ordered Ba$_{0.5}$Ca$_{0.5}$S (space group Pmmn, orthorhombic)
functional: ML-r2SCAN and PBEsol
ε$_∞$: 4.91

Cs$_2$CaF$_4$ (space group Pnma, orthorhombic)
functional: ML-HSE06
ε$_∞$: 2.13

SrB$_5$O$_7$F$_3$ (space group Cmc2$_1$, orthorhombic)
functional: ML-r2SCAN
ε$_∞$: 2.27

C$_3$H$_6$AgClN$_4$ (space group Pnma, orthorhombic)
functional: ML-r2SCAN and r2SCAN+rVV10
ε$_∞$: 2.92